Surrogate-model predictions

surrogate r2SCAN+rVV10 gives tetragonal Sn(100) grown on hexagonal K3P(0001) (remark: this method failed a lab check: work of separation) a work of separation (WoS) of 0.5 J/m2. surrogate r2SCAN+rVV10 predicts that tetragonal CuMnAs(001) grown on tetragonal In(110) has a work of separation (WoS) of 2.1 J/m2. surrogate r2SCAN+rVV10 gives hexagonal TaGe2(0001) grown on hexagonal LaCu2(0001) a work of separation (WoS) of 3 J/m2. surrogate r2SCAN+rVV10 gives R-3m RbHoO2(0001) on I4/mmm Bi2O2Se(101) a work of separation (WoS) of 0.4 J/m2.